| formula | space group | case | functional | remark | result |
|---|---|---|---|---|---|
| largely disordered NiY on amorphous HfO2 with 7 O/nm² between them | - | - | ML-r²SCAN | a learned potential made the glass; this method failed a lab check | EWF 3.51 eV |
| amorphous iron-cobalt-boron (80 at.% Fe, 7 at.% Co and 13 at.% B) | - | - | ML-r²SCAN | a learned potential made the glass | energy of formation ΔEf 0.06 eV/atom |
| PdDy2BaO5 | P4/mbm, no. 127 | - | ML-r²SCANh | without LO-TO splitting | maximum zone-center phonon frequency (no LO-TO splitting) 724 cm^-1 |
| CuGdGe | P63/mmc, no. 194 | - | ML-r²SCAN | - | estimated Eg 0.00 eV |
| Pb2IrRbF9 | C2221, no. 20 | - | ML-HSE | - | estimated Eg 2.21 eV |
| SrY2O4 | Fd-3m | interstitial Y | an ML model of the study of a defect (r²SCAN, against HSE06's band edges) | further charges may be stable | defect formation energy for a midgap Fermi level, minimized over the allowed atomic chemical potentials -1.06 eV |
| amorphous La38Si36Pb26 oxide | - | - | ML-r²SCAN+rVV10 | a learned potential made the glass | energy of formation ΔEf -3.00 eV/atom |
| Y3ONSe2 | C2/m, no. 12 | yttrium vacancy defect (Vac_Y) | ML-DD-RSH-CAM | further charges may be stable | transition level ε(+/0) measured from the VBM 1.47 eV |
| non-crystalline Si-doped Bi2O3 (23 cation % Si) | - | - | ML-r²SCAN | a learned potential made the glass | zero-frequency dielectric constant 21.8 |
| Ca6N2Se3 | R-3c, no. 167 | - | ML-HSE06+D3 | - | estimated Eg 2.92 eV |
| amorphous Al46W22In19Sn13 oxide | - | - | ML-r²SCAN+rVV10 | a learned potential made the glass | energy of formation ΔEf -2.49 eV/atom |
| film of ferroelectric orthorhombic ZrO2(210) on BaGa2Se4(0001) (P6322) | - | - | ML-r²SCAN+rVV10 with HSE06 band edges | - | valence band offset Ev(ZrO2) − Ev(BaGa2Se4) -2.10 eV |